Machine-learning estimates, not calculations

When a C atom occupying an O site next to a V_Ge vacancy in rutile GeO2 is calculated with estimated HSE06 (remark: shallow levels aren't counted), the location of ε(-2/-4) above the valence band edge is 3.65 eV.
We ran estimated HSE06 on S at a N site beside C replacing a Si atom in beta-Si3N4 (remark: shallow levels aren't counted) and found that its +1/0 thermodynamic level (from VBM) is 3.13 eV.